Surrogate-model predictions

formula & method & remark & result \\
\hline
orthorhombic PtSi (011) on a hexagonal YSi$_{2}$ (10$\bar{1}$0) substrate & ML-predicted r²SCAN+rVV10 & - & work of interfacial separation 1.9 J m⁻² \\
orthorhombic GaO$_{2}$H (100) on a cubic PbSe (100) substrate & ML-predicted r²SCAN+rVV10 & - & work of interfacial separation 0.4 J m⁻² \\
cubic NbN (100) on a hexagonal Co (10$\bar{1}$1) substrate & ML-predicted r²SCAN+rVV10 & - & work of interfacial separation 2.8 J m⁻² \\
Y (0001) deposited on molybdenum disilicide-structured MoSi$_{2}$ (101) & ML-predicted r²SCAN+rVV10 & this method has passed no lab check, and failed one on pairs that react & work of separation (WoS) 3.4 J m⁻² \\
hexagonal SrAg$_{5}$ (0001) on a cubic CuAu$_{3}$ (111) substrate & ML-predicted r²SCAN+rVV10 & - & work of interfacial separation 2.3 J m⁻² \\
hexagonal Co (10$\bar{1}$0) on a tetragonal Nd$_{2}$O$_{2}$Te (103) substrate & ML-predicted r²SCAN+rVV10 & this method failed a lab check: work of separation & work of interfacial separation 1.6 J m⁻² \\
tetragonal SrGa$_{4}$ (112) on a cubic Si (100) substrate & ML-predicted r²SCAN+rVV10 & this method failed a lab check: work of separation & work of interfacial separation 1.6 J m⁻² \\
Cd (0001) deposited on VSi-terminated A15-structured V$_{3}$Si (001) & ML-predicted r²SCAN+rVV10 & this method has passed no lab check, and failed one on pairs that react & work of separation (WoS) 2.1 J m⁻² \\